These calculated values have been blurred a little, so none is exact

With approximate HSE06 hybrid DFT, we obtain for Ca incorporated on the Hf sublattice complexed with Sn incorporated on the Hf sublattice (Ca_Hf–Sn_Hf) in monoclinic hafnium oxide [P21/c, No. 14] (remark: the host may rearrange around Ca_Hf–Sn_Hf(0); the host may rearrange around Ca_Hf(0)) a complex binding energy for Ca_Hf^0 + Sn_Hf^0 → (Ca_Hf–Sn_Hf)^0 (energy cost of separating the pair) of 0.04 eV. With approximate HSE06 hybrid DFT, we obtain for O incorporated on the N sublattice complexed with Ti incorporated on the Al sublattice (O_N–Ti_Al) in wurtzite aluminum nitride [P63mc, No. 186] a complex binding energy for O_N^+1 + Ti_Al^-1 → (O_N–Ti_Al)^0 (energy cost of separating the pair) of 1.5 eV. With approximate HSE06 hybrid DFT, we obtain for C on a lattice site complexed with Cl at an interstitial site (C_Si–Cl_i) in diamond cubic silicon [Fd-3m, No. 227] (remark: the host may rearrange around C_Si–Cl_i(0)) a complex binding energy for C_Si^0 + Cl_i^0 → (C_Si–Cl_i)^0 (energy cost of separating the pair) of 0.72 eV. With approximate r2SCAN meta-GGA, we obtain for vacancy-mediated Zn diffusion on the Co sublattice in fluorite-type cobalt disilicide [Fm-3m, No. 225] an energy barrier for three-dimensional migration of 2.49 eV. With approximate HSE06 hybrid DFT, we obtain for N incorporated on the O sublattice complexed with S incorporated on the O sublattice (N_O–S_O) in wurtzite zinc oxide (remark: N_O–S_O can rearrange into a lower defect) a complex binding energy for N_O^+2 + S_O^0 → (N_O–S_O)^+2 (energy cost of separating the pair) of 0.68 eV. With approximate HSE06 hybrid DFT, we obtain for Zn incorporated on the In sublattice complexed with an In vacancy defect (Zn_In–Vac_In) in zinc-blende indium phosphide [F-43m, No. 216] (remark: Zn_In–v_In(0) can rearrange into a lower defect; the host may rearrange around Zn_In–v_In(0); Zn_In–v_In can rearrange into a lower defect; v_In(0) can rearrange into a lower defect; the host may rearrange around v_In(0); v_In can rearrange into a lower defect) a complex binding energy for Zn_In^-1 + Vac_In^0 + h⁺ → (Zn_In–Vac_In)^0 (energy cost of separating the pair) of 2.35 eV. With approximate HSE06 hybrid DFT, we obtain for a vacancy of Te next to interstitial H in zinc-blende CdTe [F-43m] a (+1/+3) CTL above the VBM of -0.09 eV. Calculations on vacancy-mediated Ta diffusion on the Zr sublattice in rock-salt zirconium nitride [Fm-3m, No. 225] with approximate r2SCAN meta-GGA yield an energy barrier for three-dimensional migration of 3.82 eV. With approximate r2SCAN meta-GGA, we obtain for vacancy-mediated B diffusion on the Y sublattice in bixbyite yttrium oxide [Ia-3, No. 206] (charge state -3) an energy barrier for three-dimensional migration of 2.66 eV. Calculations on Hf interstitial migration in 4H-silicon carbide [P63mc, No. 186] (charge state 0) with approximate HSE06 hybrid DFT (remark: The lowest form's or the saddle's largest moves, in the smaller cell and then in HSE06, add up to over 0.8 Å, so HSE06's value is less sure) yield an E_mig within the (0 0 1) plane of 1.79 eV. Calculations on F interstitial migration in diamond-cubic carbon [Fd-3m, No. 227] (charge state +1) with approximate HSE06 hybrid DFT (remark: The program warned of excitonic_instability at the lowest form or on the highest hop, so an electronic state may not be the lowest; At the highest saddle the closed shell isn't the lowest electronic state; If the spin changes on the way, to 2 unpaired electrons, the barrier in HSE06 could be as low as 4.49 eV) yield an energy barrier for three-dimensional migration of 4.65 eV. With approximate HSE06 hybrid DFT, we obtain for F incorporated on the O sublattice complexed with a La vacancy defect (F_O–Vac_La) in rhombohedral lanthanum aluminate [R-3c, No. 167] a complex binding energy for F_O^+1 + Vac_La^+1 → (F_O–Vac_La)^+2 (energy cost of separating the pair) of 0.16 eV. Calculations on Re incorporated on the W sublattice (Re_W) in tungstenite (tungsten disulfide) [P63/mmc, No. 194] with approximate HSE06 hybrid DFT (remark: the donor level of Re_W is probably too deep) yield a (0/+1) CTL above the VBM of 1.15 eV. With approximate HSE06 hybrid DFT, we obtain for Hf incorporated on the La sublattice complexed with Si incorporated on the La sublattice (Hf_La–Si_La) in A-type lanthanum oxide (remark: Hf_La–Si_La(-2) has rearranged away from the named sites; the host may rearrange around Hf_La–Si_La(-2)) a complex binding energy for Hf_La^-1 + Si_La^-1 → (Hf_La–Si_La)^-2 (energy cost of separating the pair) of 0.64 eV. Calculations on F at an interstitial site complexed with O at an interstitial site (F_i–O_i) in germanium-I with approximate HSE06 hybrid DFT yield a complex binding energy for neutral pair from neutral constituents (energy cost of separating the pair) of 0.32 eV. Calculations on Mg on Hf's site next to Y on Hf's site in HfZrO4 [Pc] (an ordered alloy) with approximate HSE06 hybrid DFT (remark: Mg_Hf–Y_Hf(-3) can rearrange into a lower defect; Mg_Hf–Y_Hf can rearrange into a lower defect) yield a complex binding energy for Fermi level in the middle of the gap (energy cost of separating the pair) of -0.33 eV. Calculations on B incorporated on the Ga sublattice complexed with a Ga antisite on the As site (B_Ga–Ga_As) in ZB gallium arsenide with approximate HSE06 hybrid DFT (remark: B_Ga–Ga_As can rearrange into a lower defect) yield a complex binding energy for neutral pair from neutral constituents (energy cost of separating the pair) of 0.3 eV. With approximate HSE06 hybrid DFT, we obtain for Pt migration by the interstitial mechanism in SiO2 [P3221] (α-quartz, charge +2) a ΔEm ([0 0 1] direction) of 0.33 eV. Calculations on Mo migration by the interstitial mechanism in InGaAs2 [P-4m2] (ordered zinc-blende, charge +2, unpaired electrons: 2) with approximate HSE06 hybrid DFT (remark: The search reached its limit of time before it had tried every likely hop, so a lower path is likelier than usual; If the spin changes on the way, to 4 unpaired electrons, the barrier in r2SCAN could be as low as 0.62 eV; If the spin changes on the way, to 4 unpaired electrons, the barrier in HSE06 could be as low as 0.62 eV) yield an E_mig within the (0 0 1) plane of 1.41 eV. With approximate HSE06 hybrid DFT, we obtain for In on Zn's site next to a vacancy of Se in zinc-blende ZnSe [F-43m] a (+1/+3) CTL above the VBM of 0.12 eV. Calculations on Zn on Ga's site next to a vacancy of Ga in InGaZnO4 [P2/m] (an ordered alloy) with approximate HSE06 hybrid DFT (remark: the host may rearrange around Zn_Ga–v_Ga(0); the host may rearrange around v_Ga(0); v_Ga can rearrange into a lower defect) yield a complex binding energy for Zn_Ga^0 + Vac_Ga^0 → (Zn_Ga–Vac_Ga)^0 (energy cost of separating the pair) of 1.24 eV. With approximate HSE06 hybrid DFT, we obtain for Ca incorporated on the Ga sublattice complexed with N incorporated on the O sublattice (Ca_Ga–N_O) in monoclinic gallium oxide a (-2/-1) CTL below the CBM of 1.43 eV. With approximate HSE06 hybrid DFT, we obtain for La on Zr's site next to Ti on Zr's site in monoclinic ZrO2 [P21/c] a complex binding energy for La_Zr^0 + Ti_Zr^0 → (La_Zr–Ti_Zr)^0 (energy cost of separating the pair) of 0.51 eV. With approximate HSE06 hybrid DFT, we obtain for Ga on Al's site next to Si on Al's site in α-Al2O3 [R-3c] a (-1/+1) CTL above the VBM of 7 eV.